A fitted model's guesses (not simulated directly).

ML-r²SCAN+rVV10 run on tetragonal Ge2 V2 Y1 (I4/mmm) finished: bulk elastic modulus = 114 GPa
ML-r²SCAN+rVV10 run on TaN-terminated ε-Fe2N-type Ta2N(11−21)–Rh(111) interface (remark: this method failed a lab check) finished: interface separation energy = 5.09 J/m^2
ML-r²SCAN+rVV10 with HSE06 band edges run on film of hexagonal BN(0001) on rhombohedral CaGa2As2(20-25) finished: valence-band edge of BN above that of CaGa2As2 = -3.95 eV
ML-r2SCAN run on largely disordered AuTi gate on amorphous HfO2 (remark: a learned potential made the glass) finished: W_sep (unrelaxed) = 3.29 J/m^2
ML-r2SCAN run on LuTi gate on amorphous Al2O3 (remark: a learned potential made the glass; this method failed a lab check) finished: effective gate work function φ_m,eff = 3.37 eV
ML-HSE06 run on monoclinic F3 Nb1 O1(001) surface (P2_1/c), from the bulk band edges finished: E_vac − E_VBM = 11.33 eV
ML-HSE06 run on rhombohedral Ge1 Ni4 O8 Zr1 (R3m) finished: formation energy per atom = -1.86 eV atom⁻¹
ML-r2SCAN run on rhombohedral Ca2 F2 Ga20 Na4 O33(0001) surface (R-3m) finished: E_vac − E_VBM = 6.60 eV